# Estimates from a network trained on simulations

Calculations on the (211) facet of MgMn4S8 (F-43m) with ML-r2SCAN yield a γ_surf of 0.45 J m-2. With ML-r2SCAN+rVV10, we obtain for amorphous tin tungsten hafnium oxide (W/(Sn+W+Hf) = 0.38, Hf/(Sn+W+Hf) = 0.12) (remark: a learned potential made the glass) a density ρ of 6.55 g/cm³. Calculations on TiSnSi2Se6 (R3) with ML-r2SCAN+rVV10 yield a predicted Eg of 0.70 eV. With ML-HSE06, we obtain for a-Se-Sb-S (15 at.% Sb and 8 at.% S, balance Se) (remark: a learned potential made the glass) a predicted bandgap energy with band tails omitted of 1.73 eV. With ML-r2SCAN+rVV10, we obtain for P63mc ZnO(0001)A on I4/m Ti5Se4(100) (remark: this method failed a lab check) a W_sep of 1.82 J m-2. With ML-r2SCAN and r2SCAN+rVV10, we obtain for BaYBiSe4 (P2/m) an optical permittivity ε_opt of 7.34. With ML-r2SCAN, we obtain for the (11-1) facet of Gd4Fe3C4 (P2/m) a workfunction of 3.08 eV. With ML-r2SCAN+rVV10, we obtain for amorphous Fe51Si49 oxide (remark: a learned potential made the glass) a ΔEf of -2.60 eV/atom. Calculations on CuPd(110) on MgSiN2(100) with ML-r2SCAN+rVV10 (remark: this method failed a lab check) yield a W_sep of 2.16 J m-2. Calculations on Sr3CuSb2O9 (Cmc2_1) with ML-r2SCAN yield a formation energy of -2.20 eV/atom. With ML-r2SCAN+rVV10, we obtain for KAgCdSe2 (Cmme) (temperature: 300) a lattice contribution to the thermal conductivity at 300 K (directional average, single isotope per element, r2SCAN + BTE) of 0.52 W/m·K. Calculations on ZnSe/AlAs0.875P0.125, (001) orientation, at the in-plane lattice constant of AlP0.4375Sb0.5625 with ML-HSE06 + spin-orbit coupling (remark: this method failed a lab check) yield a band offset VBM(first layer) − VBM(second layer) of -0.39 eV.